Estimates for ideal, clean interfaces

When cubic SrTl(110) covered by fcc Au(100) is calculated with estimated r2SCAN+rVV10, the work of separation is 2.3 J/m². When orthorhombic FeAl3Si2(001) covered by fcc Ag(100) is calculated with estimated r2SCAN+rVV10, the work of separation is 2.3 J/m². When Fm-3m K2Se(111) on P42/nmc ZrO2(100) is calculated with estimated r2SCAN+rVV10, the work of separation is 0.49 J/m². We ran estimated r2SCAN+rVV10 on Ibam Ti6Ge5(010) on P6/mmm YB2(10-11) and found that its work of separation is 2.54 J/m².